Q: What does ML-r2SCAN+rVV10 give for monolayer BiOCl in contact with Y(0001)?
A: The energy per unit area to separate the interface into unrelaxed slabs is 4.95 J m-2.

Q: What does ML-r2SCAN+rVV10 give for monolayer WSi2N4 in contact with Cu(111)?
A: The energy per unit area to separate the interface into unrelaxed slabs is 0.45 J m-2.

Q: What does ML-r2SCAN+rVV10 give for monolayer MoSSe (Se side down) in contact with In(101)?
A: The energy per unit area to separate the interface into unrelaxed slabs is 0.44 J m-2.

Q: What does ML-r2SCAN+rVV10 give for monolayer α-In2Se3 (tetrahedral In down) on Mo(111)?
A: The energy per unit area to separate the interface into unrelaxed slabs is 4.82 J m-2.

Q: What does ML-r2SCAN+rVV10 give for monolayer Bi2Se3 on RuO2(110)?
A: The energy per unit area to separate the interface into unrelaxed slabs is 0.40 J m-2.

Q: What does ML-r2SCAN+rVV10 give for monolayer HfSe2 in contact with Cr(110)?
A: The energy per unit area to separate the interface into unrelaxed slabs is 1.88 J m-2.

Q: What does ML-r2SCAN+rVV10 give for monolayer ZrS3 in contact with HfN(100)?
A: The energy per unit area to separate the interface into unrelaxed slabs is 3.63 J m-2.

Q: What does ML-r2SCAN+rVV10 give for monolayer α-In2Se3 (tetrahedral In down) in contact with NiSi2(111)?
A: The energy per unit area to separate the interface into unrelaxed slabs is 0.29 J m-2.

Task: estimate the ML-r2SCAN+rVV10 result for monolayer PtSe2 in contact with V(110).
Answer: energy per unit area to separate the interface into unrelaxed slabs 3.60 J m-2

Q: What does ML-r2SCAN+rVV10 give for monolayer BiOCl in contact with Pt(100)?
A: The energy per unit area to separate the interface into unrelaxed slabs is 0.65 J m-2.

Q: What does ML-r2SCAN+rVV10 give for monolayer ZrNCl on Os(10-10)?
A: The energy per unit area to separate the interface into unrelaxed slabs is 0.46 J m-2.

Q: What does ML-r2SCAN+rVV10 give for monolayer ZrS3 on Pd(111)?
A: The energy per unit area to separate the interface into unrelaxed slabs is 1.81 J m-2.